{"formula": "Pt(111) deposited on K-terminated KMgF₃(001)", "xc": "ML-r2SCAN+rVV10 with HSE06 band edges", "electron barrier [eV]": 6.27}